crystal	symmetry	theory	ε_2^inter(1.5 eV)
Au5Ba2	C2/m, #12	ML-r²SCAN	16
PrMn2Ge2	I4/mmm, #139	ML-r²SCAN	18